Estimates for ideal, clean interfaces

When AlAs(110) on top of SrN2O6(110) is calculated with ML-estimated r²SCAN+rVV10, the separation work is 0.7 J m⁻².